Within ML-DFT (r2SCAN), Sb4SnSe8 in F-43m is found to have a phonon free energy Fph(100 K) of 11.4 meV/atom.
Within ML-DFT (r2SCAN), Co₆Mo₇ in No. 166 is found to have a phonon free energy Fph(100 K) of 32.2 meV/atom.
Within ML-r²SCAN+U, Ge₃MnO₈ in No. 8 is found to have a phonon free energy Fph(100 K) of 81.6 meV/atom.
Within ML-DFT (r2SCAN), B₃Cl₁₂Pt in No. 176 is found to have a phonon free energy Fph(100 K) of 46.0 meV/atom.
Within ML-DFT (r2SCAN), Na₂P in No. 189 is found to have a phonon free energy Fph(100 K) of 27.6 meV/atom.
Within ML-r²SCAN+U, CrF₆InNi in No. 149 is found to have a phonon free energy Fph(100 K) of 45.7 meV/atom.
Within ML-DFT (r2SCAN), CeH₂O₆S in No. 62 is found to have a phonon free energy Fph(100 K) of 125.6 meV/atom.
Within ML-r²SCAN+U, Cu₄Ga₃O₁₆VW₃ in No. 8 is found to have a phonon free energy Fph(100 K) of 65.0 meV/atom.
Within ML-DFT (r2SCAN), Li₂MnN₂ in No. 12 is found to have a phonon free energy Fph(100 K) of 79.5 meV/atom.
B₂Cs₂LiO₆Yb in No. 57 was studied in ML-DFT (r2SCAN), where its phonon free energy Fph(100 K) equals 77.5 meV/atom.
Within ML-r²SCAN+rVV10, Be₄RaSe₅ in No. 12 is found to have a phonon free energy Fph(100 K) of 43.3 meV/atom.
FeO₁₁P₃Si in No. 167 was studied in ML-r²SCAN+U, where its phonon free energy Fph(100 K) equals 100.2 meV/atom.
AgGeIn₃KS₆ in No. 7 was studied in ML-DFT (r2SCAN), where its phonon free energy Fph(100 K) equals 25.0 meV/atom.
AsO₆Sr₃ in No. 36 was studied in ML-DFT (r2SCAN), where its phonon free energy Fph(100 K) equals 53.8 meV/atom.
Within ML-DFT (r2SCAN), AgAlF₈Mg₂ in No. 139 is found to have a phonon free energy Fph(100 K) of 55.0 meV/atom.
LaRhWO6 in P-31c was studied in ML-DFT (r2SCAN), where its phonon free energy Fph(100 K) equals 64.2 meV/atom.
Within ML-DFT (r2SCAN), Ba₂F₆Ge in No. 2 is found to have a phonon free energy Fph(100 K) of 32.0 meV/atom.
Am₄Se₈Sn in No. 216 was studied in ML-DFT (r2SCAN), where its phonon free energy Fph(100 K) equals 11.6 meV/atom.
Within ML-DFT (r2SCAN), Ru3Ni3Si2 in R3m is found to have a phonon free energy Fph(100 K) of 39.2 meV/atom.
AlNpS₇Y₃ in No. 173 was studied in ML-DFT (r2SCAN), where its phonon free energy Fph(100 K) equals 34.8 meV/atom.
Within ML-DFT (r2SCAN), Bi₄MgO₁₃Si₃ in No. 173 is found to have a phonon free energy Fph(100 K) of 70.6 meV/atom.
Al₄O₁₆TaV₃ in No. 12 was studied in ML-DFT (r2SCAN), where its phonon free energy Fph(100 K) equals 83.1 meV/atom.
Within ML-DFT (r2SCAN), BaSrRu2O6 in P-6m2 is found to have a phonon free energy Fph(100 K) of 53.6 meV/atom.
Co₂FeW in No. 40 was studied in ML-DFT (r2SCAN), where its phonon free energy Fph(100 K) equals 34.8 meV/atom.
Al₄As₃In₂P₃ in No. 36 was studied in ML-DFT (r2SCAN), where its phonon free energy Fph(100 K) equals 41.3 meV/atom.
Cu₇Y₂ in No. 166 was studied in ML-DFT (r2SCAN), where its phonon free energy Fph(100 K) equals 22.3 meV/atom.
Within ML-DFT (r2SCAN), ZrFeIn in Pnma is found to have a phonon free energy Fph(100 K) of 23.6 meV/atom.
Cd8Te7S in F-43m was studied in ML-r²SCAN+rVV10, where its phonon free energy Fph(100 K) equals 9.5 meV/atom.
barium metatantalate (BaTa₂O₆) in No. 136 was studied in ML-DFT (r2SCAN), where its phonon free energy Fph(100 K) equals 59.5 meV/atom.
manganese(II) iodide (MnI₂) in No. 166 was studied in ML-r²SCAN+U+rVV10, where its phonon free energy Fph(100 K) equals 8.0 meV/atom.
Within ML-r²SCAN+rVV10, Ca₅ISb₃ in No. 156 is found to have a phonon free energy Fph(100 K) of 16.6 meV/atom.
GePb₂Se₄ in No. 40 was studied in ML-r²SCAN+rVV10, where its phonon free energy Fph(100 K) equals 11.1 meV/atom.